BaBiGaO5 (P3m1) was studied in ML-r²SCAN, where its hydrostatic bulk modulus equals 89 GPa.
As2FeMnNb2 (P-1) was studied in ML-r²SCAN, where its hydrostatic bulk modulus equals 148 GPa.
Within ML-r²SCAN, HfZr3Fe8Sb12P4 (Immm) is found to have a hydrostatic bulk modulus of 93 GPa.
IrS5Sm2 (Pnma) was studied in ML-r²SCAN, where its hydrostatic bulk modulus equals 92 GPa.
Within ML-r²SCAN, PtSrYb (P-62m) is found to have a hydrostatic bulk modulus of 49 GPa.
Within ML-r²SCAN, kesterite copper manganese tin sulfide is found to have a hydrostatic bulk modulus of 73 GPa.
AlCHfSe (P-6m2) was studied in ML-r²SCAN, where its hydrostatic bulk modulus equals 109 GPa.
IrSc6Zr2 (P-62m) was studied in ML-r²SCAN, where its hydrostatic bulk modulus equals 74 GPa.
Sc3ZrC3 (I4132) was studied in ML-r²SCAN, where its hydrostatic bulk modulus equals 135 GPa.
AuNi2O6Sb (P-1) was studied in ML-r2SCAN+U, where its hydrostatic bulk modulus equals 117 GPa.
GaIn2Pd5 (Pbam) was studied in ML-r²SCAN, where its hydrostatic bulk modulus equals 151 GPa.
B4MoNi2 (Immm) was studied in ML-r²SCAN, where its hydrostatic bulk modulus equals 286 GPa.
Within ML-r²SCAN, CaCu3S8 (R-3) is found to have a hydrostatic bulk modulus of 68 GPa.
Within ML-r²SCAN, CoIr2Ni21Rh16 (Pmma) is found to have a hydrostatic bulk modulus of 240 GPa.
CaCu2N2 (I4/mmm) was studied in ML-r²SCAN, where its hydrostatic bulk modulus equals 116 GPa.
Cd2Cs3F9Na (P-3m1) was studied in ML-r²SCAN, where its hydrostatic bulk modulus equals 51 GPa.
Within ML-r2SCAN+rVV10, SeSn4Sr4Te7 (P3221) is found to have a hydrostatic bulk modulus of 37 GPa.
In3MnPPd5S3 (Immm) was studied in ML-r²SCAN, where its hydrostatic bulk modulus equals 95 GPa.
Ca3Ir8Na (Fd-3m) was studied in ML-r²SCAN, where its hydrostatic bulk modulus equals 179 GPa.
Within ML-r²SCAN, Au6Hg5Ir8Sb26Sr6 (Pm-3n) is found to have a hydrostatic bulk modulus of 80 GPa.
CuS5Y6 (Pm) was studied in ML-r²SCAN, where its hydrostatic bulk modulus equals 85 GPa.
YMnFe6CoSi2 (Pnma) was studied in ML-r²SCAN, where its hydrostatic bulk modulus equals 134 GPa.
Within ML-r²SCAN, Ni2Pt6RhSr3 (R-3m) is found to have a hydrostatic bulk modulus of 140 GPa.
Ir24Pt7Zn32Zr (P-3m1) was studied in ML-r²SCAN, where its hydrostatic bulk modulus equals 216 GPa.